At the ML-r2SCAN+SOC level, Cs2Ba2SbP in #35 shows a valence spin splitting of 0.78 meV.
At the ML-PBEsol+U level, La3VS6 in #148 shows a birefringence of 0.111.